Estimates from a network trained on simulations (not calculations)

When Ba8Hf3Si2Pd3O24 (space group P21/c) is calculated with ML-r²SCAN, the high-frequency dielectric constant ε_∞ is 4.7.